Estimates from a network trained on simulations (not calculations)

| Formula | Space group | Case | Functional | Remark | Result |
|---|---|---|---|---|---|
| amorphous ScHfAlOx (Sc:Hf:Al = 38:36:26) | - | - | ML-r²SCAN | a learned potential made the glass | static k value 17.0 |
| amorphous Si-Sr-O-N (cation ratio Si:Sr = 86:14, N/(N+O) = 0.08) | - | - | ML-r²SCAN | a learned potential made the glass | energy of formation -2.79 eV atom⁻¹ |
| GaAs–Al₀.₁₂₅Ga₀.₈₇₅As₀.₁₈₇₅Sb₀.₈₁₂₅ heterointerface on GaAs(110) | - | - | ML-HSE06 with spin–orbit coupling | this method failed a lab check | conduction band lineup (Al₀.₁₂₅Ga₀.₈₇₅As₀.₁₈₇₅Sb₀.₈₁₂₅ measured from GaAs) 0.04 eV |
| Bi₂Te₂Se | R3̄m | Ag interstitial defect (Agᵢ) | an ML model of the study of a defect (r2SCAN+rVV10, against HSE06's band edges) | further charges may be stable | formation energy of the defect with the Fermi level at mid-gap, under growth conditions that favour it 0.37 eV |
| Gd6Ni2Sn | Immm | - | ML-r²SCAN | - | modulus of rigidity 24.1 GPa |
| Ga₃AlN₄ | Cm | C on the N site (CN) | ML-HSE06 | further charges may be stable | (0/-1) defect level above the top of the valence band 1.01 eV |
| CaMgHf₂O₆ (001) surface | Pmc2₁ | - | ML-r²SCAN | - | surface energy 1.46 J/m² |
| SrNb2O4 | Pbcm | Br on O's site | ML-HSE06 | further charges may be stable | (0/-1) defect level above the top of the valence band 0.93 eV |
| (AsH3)(H2Se)7(As4Se4)4 | P1 | - | ML-r2SCAN+rVV10, without spin-orbit coupling, over all directions | - | average electron effective mass 1.57 m_0 |
| amorphous Ge–Si–Sb–Te (39 at.% Ge, 6 at.% Si, 14 at.% Sb and 41 at.% Te) | - | - | ML-r2SCAN+rVV10 | a learned potential made the glass | material density 5.39 g/cm3 |
| H₂TiSiO₅ | P4/nmm | - | ML-r²SCAN | without LO-TO splitting | highest-frequency Γ mode without LO–TO splitting 3459 cm-1 |
| Sr₇Zn₁₁P₇Se₃F₉ | Pca2₁ | Sr–Zn exchange defect, charge: 0 | ML-r²SCAN | - | formation energy of a close antisite pair 3.11 eV |
| monolayer MoSSe (Se side down) on ZrSiSe | - | - | ML-r2SCAN+rVV10 | - | energy per unit area to separate the interface into unrelaxed slabs 0.30 J/m² |
| Ni(AsF₆)F | Imma | vacancy-mediated Ni self-diffusion, ion charge: 2, path: the easiest | ML-r2SCAN on a learned potential's paths | - | barrier height for migration 1.54 eV |
| Y₂Zr₄Al₃N₃ | C2/c | - | ML-r²SCAN | - | estimated band gap E_g 0.00 eV |
| CsCuMo3O10 | Pnma | - | ML-r2SCAN+U | - | estimated band gap E_g 1.10 eV |
| Ag7PS6 | P213 | interstitial Ge, in the growth that favours it most | ML-r2SCAN with HSE06 band edges | further charges may be stable | formation energy ΔE_f with the Fermi level at the center of the bandgap 1.87 eV |
| GaBP2 | P-4m2 | P on Ga's site | ML-HSE06 | further charges may be stable | (0/-1) defect level above the top of the valence band 1.54 eV |
| SrGa₂GeS₆ | P3 | - | ML-r²SCAN | - | heat of formation -1.05 eV atom⁻¹ |
| Os3As | P4/mmm | (110) surface | ML-r²SCAN | - | work function 4.77 eV |
| amorphous Ga–Si–Se–S (20 at.% Ga, 5 at.% Si, 67 at.% Se and 8 at.% S) | - | - | ML-r2SCAN+D3 | a learned potential made the glass | energy of formation -0.30 eV atom⁻¹ |
| PtBi₂/SiGe (100) metal-semiconductor junction | - | - | ML-r2SCAN with HSE06 band edges | this method failed a lab check | E_c − E_F at the interface 0.81 eV |
| Hg0.0625Zn0.9375S0.4375Se0.5625/Si on GaAs(001) | - | - | ML-HSE06 with spin–orbit coupling | this method failed a lab check | conduction band lineup (Si measured from Hg₀.₀₆₂₅Zn₀.₉₃₇₅S₀.₄₃₇₅Se₀.₅₆₂₅) -0.51 eV |
| amorphous Al-La-Y-O-N (cation ratio Al:La:Y = 83:12:5, N/(N+O) = 0.3) | - | - | ML-r2SCAN+rVV10 | a learned potential made the glass | elastic modulus 149 GPa |